ML estimates for real and hypothetical materials

Within ML-r²SCAN, Ti5RhPt4 (space group P4/mmm) is found to have a free-carrier plasma frequency of 4.75 eV.

Within ML-r²SCAN, Sc10Sn3Sb3 (space group P-62m) is found to have a free-carrier plasma frequency of 1.99 eV.

Within ML-r²SCAN, Sr3HfIn7Ga7 (space group I4/mmm) is found to have a ħω_p (r²SCAN) of 4.19 eV.

Within ML-r²SCAN+rVV10, Zn8SbPd7S8 (space group P2/m) is found to have a free-carrier plasma frequency of 2.38 eV.

Within ML-r²SCAN, Sc3Ni7Zn2 (space group R-3m) is found to have a free-carrier plasma frequency of 3.06 eV.

Within ML-r²SCAN, from the Fermi surface, Ca3WC3 (space group P4/mmm) is found to have an average plasma frequency of 2.07 eV.

Within ML-r²SCAN, YScIn2 (space group P4_12_12) is found to have a free-carrier plasma frequency of 2.69 eV.

Fe3GaSn2 (space group P6/mmm) was studied in ML-r²SCAN, where its free-carrier plasma frequency equals 2.48 eV.

Within ML-r²SCAN, TaWGa (space group Pnma) is found to have a free-carrier plasma frequency of 3.40 eV.

Within ML-r²SCAN, Ni2PtSi4 (space group R-3m) is found to have a free-carrier plasma frequency of 6.20 eV.

PuIn2Sb (space group P4/mmm) was studied in ML-r²SCAN, where its free-carrier plasma frequency equals 3.45 eV.

Within ML-r²SCAN, BaCu2GaGe (space group P4/nmm) is found to have a free-carrier plasma frequency of 4.57 eV.

Within ML-r²SCAN, PtRh3In4 (space group I4/mmm) is found to have a free-carrier plasma frequency of 5.26 eV.

Co3AlSi4 (space group R-3m) was studied in ML-r²SCAN, from the Fermi surface, where its average plasma frequency equals 4.72 eV.

Within ML-r²SCAN+rVV10, In2Ge2Te (space group I4_1/amd) is found to have a free-carrier plasma frequency of 1.38 eV.

Within ML-r²SCAN, Zr6CoSn2 (space group P-62m) is found to have a free-carrier plasma frequency of 3.44 eV.

Within an ML model of the bands' velocities (r²SCAN, with PBEsol's spin-orbit correction), Sn2Te3 (space group P-3m1) is found to have a ħω_p (r²SCAN) of 3.16 eV.

Within ML-r²SCAN, Zr2Ni5GaB2 (space group P4/mbm) is found to have a free-carrier plasma frequency of 3.50 eV.

Within ML-r²SCAN, InAg7F12 (space group Im-3) is found to have a free-carrier plasma frequency of 0.92 eV.

WRhIr2 (space group Amm2) was studied in ML-r²SCAN, where its free-carrier plasma frequency equals 4.50 eV.

La4InAgPd6 (space group Cm) was studied in ML-r²SCAN, where its free-carrier plasma frequency equals 2.79 eV.

Rh3RuAl3Sn2 (space group P6/mmm) was studied in ML-r²SCAN, where its free-carrier plasma frequency equals 4.69 eV.

Within ML-r²SCAN, Tb3Zn11 (space group Immm) is found to have a free-carrier plasma frequency of 3.99 eV.

Ca2Mg4Zn (space group Cmmm) was studied in ML-r²SCAN, where its free-carrier plasma frequency equals 5.46 eV.

Within ML-r²SCAN, from the Fermi surface, Ba8In2Ga (space group C2/m) is found to have an average plasma frequency of 1.28 eV.

Within ML-r²SCAN, MgScCo3Ni4Ge5 (space group P4mm) is found to have a free-carrier plasma frequency of 3.28 eV.

La3ZnAl (space group Cmcm) was studied in ML-r²SCAN+rVV10, where its free-carrier plasma frequency equals 2.83 eV.

Ba4AgSn (space group C2/c) was studied in ML-r²SCAN, where its free-carrier plasma frequency equals 1.50 eV.

Within ML-r²SCAN, LaMg9CrGa3Pd7 (space group Pnma) is found to have a free-carrier plasma frequency of 3.16 eV.

Within ML-r²SCAN, Ca2MgPt2Ga3 (space group Cm) is found to have a free-carrier plasma frequency of 4.45 eV.

Within ML-r²SCAN, Mg8Ni5Ge7Au2 (space group P3m1) is found to have a free-carrier plasma frequency of 4.88 eV.

Within ML-r²SCAN, from the Fermi surface, Sc3AsN (space group Cmcm) is found to have an average plasma frequency of 2.71 eV.